Output of a DFT surrogate for known or invented materials (not calculations):

Calculations on orthorhombic RhHoSi in Pnma with ML-r2SCAN yield a phonon-limited resistivity at 300 K of 48 μΩ cm.

Calculations on rhombohedral NpRh3In2 in R-3m with ML-PBEsol yield a phonon-limited resistivity at 300 K of 44 μΩ cm.

Calculations on orthorhombic Pd2Gd2Ge in Pmmm with ML-r2SCAN yield a phonon-limited resistivity at 300 K of 45 μΩ cm.

Calculations on hexagonal InAlSc4Mg2Si2 in P-6m2 with ML-r2SCAN yield a phonon-limited resistivity at 300 K of 43 μΩ cm.

Calculations on rhombohedral In3Te4 in R-3m with ML-r2SCAN yield a phonon-limited resistivity at 300 K of 71 μΩ cm.

Calculations on monoclinic Ag5Mg2Ge5 in C2/m with ML-r2SCAN yield a phonon-limited resistivity at 300 K of 26 μΩ cm.

Calculations on La3Ti13Se9S14 in P2/m with ML-PBEsol yield a phonon-limited resistivity at 300 K of 185 μΩ cm.

With ML-r2SCAN, we obtain for cubic yttrium difluoride in Fm-3m a phonon-limited resistivity at 300 K of 48 μΩ cm.

With ML-r2SCAN, we obtain for orthorhombic Zn2Ta3 in P222 a phonon-limited resistivity at 300 K of 57 μΩ cm.

With ML-r2SCAN, we obtain for tetragonal SrSi2Bi in P-4m2 a phonon-limited resistivity at 300 K of 39 μΩ cm.

Calculations on tetragonal AgTi2 in I4/mmm with ML-r2SCAN yield a phonon-limited resistivity at 300 K of 21 μΩ cm.

Calculations on monoclinic Sc5AsS5 in C2/m with ML-r2SCAN yield a phonon-limited resistivity at 300 K of 25 μΩ cm.